Surrogate-model predictions (not calculations).

Q: What does ML-r2SCAN+rVV10 give for amorphous B71C11Ca13N5 at 1.938 g/cm³ (remark: a learned potential made the glass)?
A: The formation energy is -0.10 eV/atom.

Task: estimate the ML-r2SCAN+rVV10 result for Ga(010) on MgTiO3(0001) (ilmenite structure) (remark: this method failed a lab check).
Answer: work of separation 0.64 J/m²

Task: estimate the ML-r²SCAN result for a dilute Co solute in Au (Fm-3m).
Answer: heat of solution from its element 0.64 eV

Task: estimate the ML-r2SCAN+rVV10 result for C14H12O4S8 (P-1).
Answer: mean electron mass 4.1 electron masses

Q: What does ML-r²SCAN give for V2Ni5Pt2 (P-1)?
A: The predicted band gap is 0.00 eV.

Q: What does ML-r²SCAN give for a (110)-oriented FeCoO3 surface (P-1)?
A: The ionization potential is 5.91 eV.

Q: What does ML-r2SCAN with HSE06 band edges give for the CoAl/GaN(000-1) metal-semiconductor junction (remark: this method failed a lab check)?
A: The electron barrier is 0.20 eV.

Q: What does ML-r²SCAN give for Hg2Zn4Tl7F19 (P-1)?
A: The bulk modulus is 45.9 GPa.